Calculated results with some random noise added

- monoclinic ZrO2, F–Sr complex (F_{O}–Sr_{Zr}): approximate hybrid DFT (HSE06) E_bind (positive means attraction) for F_{O}⁺¹ + Sr_{Zr}⁻² → (F_{O}–Sr_{Zr})⁻¹ 0.89 eV
- zincite (ZnO), Mg–Si complex (Mg_{Zn}–Si_{Zn}): approximate hybrid DFT (HSE06) E_bind (positive means attraction) for Mg_{Zn}⁰ + Si_{Zn}⁺² → (Mg_{Zn}–Si_{Zn})⁺² -0.1 eV
- ordered Hf0.5Zr0.5O2 in Pc, La–N complex (La_{Hf}–N_{O}), long-range-ordered alloy: approximate hybrid DFT (HSE06) E_bind (positive means attraction) for La_{Hf}⁻¹ + N_{O}⁺¹ → (La_{Hf}–N_{O})⁰ 0.46 eV
- zinc-blende GaAs in F-43m, B_{i} diffusion, q=-1: approximate DFT (r2SCAN) energy barrier for three-dimensional migration 0.45 eV
- 4H-SiC, Ge–Si complex (Ge_{Si}–Si_{C}): approximate hybrid DFT (HSE06) (remark: Ge_Si–Si_C(+1) can rearrange into a lower defect) E_bind (positive means attraction) for EF at the VBM 0.24 eV
- w-AlN, S–vacancy complex (S_{N}–v_{N}): approximate hybrid DFT (HSE06) acceptor ionization energy (0/−1) 4.84 eV
- quartz (SiO2) in P3_221, H interstitial (H_{i}): approximate hybrid DFT (HSE06) ε(+1/−1) − Ev 4.71 eV
- m-HfO2, Mg–Sn complex (Mg_{Hf}–Sn_{Hf}): approximate hybrid DFT (HSE06) (remark: the host may rearrange around Mg_Hf–Sn_Hf(+1); a lower state of Mg_Hf–Sn_Hf(+1) may be missing; the host may rearrange around Mg_Hf(+1)) E_bind (positive means attraction) for Mg_{Hf}⁺¹ + Sn_{Hf}⁰ → (Mg_{Hf}–Sn_{Hf})⁺¹ 0.47 eV
- periclase (MgO), Ga–Sc complex (Ga_{Mg}–Sc_{Mg}): approximate hybrid DFT (HSE06) E_bind (positive means attraction) for Ga_{Mg}⁻¹ + Sc_{Mg}⁰ → (Ga_{Mg}–Sc_{Mg})⁻¹ 0.86 eV
- zinc-blende ZnSe in F-43m, N_{i} diffusion, q=0, unpaired electrons: 1: approximate hybrid DFT (HSE06) energy barrier for three-dimensional migration 1.13 eV
- CuAu-I ordered In0.5Ga0.5As in P-4m2, S–vacancy complex (S_{As}–v_{In}), long-range-ordered alloy: approximate hybrid DFT (HSE06) (remark: v_In can rearrange into a lower defect) E_bind (positive means attraction) for neutral pair from neutral constituents 1.48 eV